Cs2Cl3O8(ClO3) (P63), (10-11) surface by ML-r2SCAN => ionisation energy 7.1 eV
Pb2FeO2Cl2 (C2/m) by ML-HSEsol => high-frequency dielectric constant ε∞ 4.8
Ba4Mn4Se7O (C2) by ML-r2SCAN => high-frequency dielectric constant ε∞ (r2SCAN) 5.7
K2Na4Be2O5 (P42/mnm) by ML-r2SCAN (remark: without LO-TO splitting) => maximum zone-center phonon frequency (no LO-TO splitting) 987 1/cm
Al8Sb6AsP (P-43m) by ML-r²SCAN+rVV10 => estimated energy band gap 1.1 eV
S24Se31Si45 glass by ML-r²SCAN+rVV10 (remark: a learned potential made the glass) => Young modulus 25 GPa
NaPr2NbO6 (P2/m) by ML-r2SCAN (remark: without LO-TO splitting) => maximum zone-center phonon frequency (no LO-TO splitting) 771 1/cm
amorphous H71Si20Cu9 by ML-r2SCAN (remark: a learned potential made the glass) => ρ 3.6 g/cc